Formula, Method, Remark, E_c − E_F at the interface [eV]
WN/AlP(110), ML-r2SCAN with HSE06 band edges, this method failed a lab check, 0.6
"Lu5Si3 on Si(001), with segregated Mo", ML-r2SCAN with HSE06 band edges, this method failed a lab check, 0.2
Ti3Cu4/BeTe(001), ML-r2SCAN with HSE06 band edges, this method failed a lab check, 1.6
Mg2La/GaP(100), ML-r2SCAN with HSE06 band edges, this method failed a lab check, 0.9
Ti3Ga/InGaP2(110), ML-r2SCAN with HSE06 band edges, this method failed a lab check, 0.7
PdSn4/Si(110), ML-r2SCAN with HSE06 band edges, this method failed a lab check, 0.7
RhSn on GaN(10-10), ML-r2SCAN with HSE06 band edges, this method failed a lab check, 1.3
YIr/Cd2SeTe(001), ML-r2SCAN with HSE06 band edges, this method failed a lab check, -0.2
VP on F-terminated diamond(111), ML-r2SCAN with HSE06 band edges, this method failed a lab check, 1.0
Ta2C/c-BN(110), ML-r2SCAN with HSE06 band edges, this method failed a lab check, 3.1
Be2Fe/ZnO(0001), ML-r2SCAN with HSE06 band edges, this method failed a lab check, -0.9
"LaPd5 on Si(001), with segregated Te", ML-r2SCAN with HSE06 band edges, this method failed a lab check, 0.4
"TiH2/Si(111), with S segregation", ML-r2SCAN with HSE06 band edges, this method failed a lab check, 0.3
AuPb3/N-terminated diamond(100), ML-r2SCAN with HSE06 band edges, this method failed a lab check, 3.3
Ru2B3 on Si(001), ML-r2SCAN with HSE06 band edges, this method failed a lab check, 0.5
Tl/c-BN(001), ML-r2SCAN with HSE06 band edges, this method failed a lab check, 3.0
YGa2/Ga2AsSb(110), ML-r2SCAN with HSE06 band edges, this method failed a lab check, 0.0
Ca/GaN(0001), ML-r2SCAN with HSE06 band edges, this method failed a lab check, 0.7
ScGa2/AlGaN2(000-1), ML-r2SCAN with HSE06 band edges, this method failed a lab check, 1.6
HfSi2/CdSe(000-1), ML-r2SCAN with HSE06 band edges, this method failed a lab check, 0.1
ErAs on β-Ga2O3(-201), ML-r2SCAN with HSE06 band edges, this method failed a lab check; 4f levels left out, 0.0
RhGe on BP(110), ML-r2SCAN with HSE06 band edges, this method failed a lab check, 1.4
Pd2Ga/6H-SiC(0001), ML-r2SCAN with HSE06 band edges, this method failed a lab check, 1.3
"VPt on Si(111), with segregated Se", ML-r2SCAN with HSE06 band edges, this method failed a lab check, 0.5